Output of a DFT surrogate for real and hypothetical materials (not simulated directly)

When triclinic Cd<sub>9</sub>P<sub>7</sub>H<sub>3</sub>N<sub>6</sub> (P-1) is calculated with ML-r2SCAN+rVV10, the electron effective mass is 0.36 electron masses.
We ran ML-r2SCAN+rVV10 on orthorhombic NiInTlS<sub>4</sub> (P2<sub>1</sub>2<sub>1</sub>2) and found that its shear modulus is 19.4 GPa.